Surrogate-model predictions

formula & method & remark & separation work [J m⁻²] \\
\hline
Ru (10-10)/Th$_{3}$N$_{4}$ (0001) & surrogate r2SCAN+rVV10 & this method failed a lab check: work of separation & 2.6 \\
CaSe (100)/SrCuAs (10-10) & surrogate r2SCAN+rVV10 & - & 0.8 \\
Co$_{2}$FeAl (111)/SiC (111)B (F-43m) & surrogate r2SCAN+rVV10 & this method failed a lab check: work of separation & 3.9 \\
Pa (110)/LaCu$_{2}$ (10-11) & surrogate r2SCAN+rVV10 & - & 2.7 \\
V$_{2}$C (111)/LaSb (100) & surrogate r2SCAN+rVV10 & - & 2.1 \\
Cu$_{6}$Sn$_{5}$ (100)/CoGe (100) & surrogate r2SCAN+rVV10 & - & 2.2 \\
CuAlTe$_{2}$ (001)/ZnGa$_{2}$O$_{4}$ (100) & surrogate r2SCAN+rVV10 & - & 2.4 \\
Si (111)/BaMg$_{2}$As$_{2}$ (0001) & surrogate r2SCAN+rVV10 & - & 1.4 \\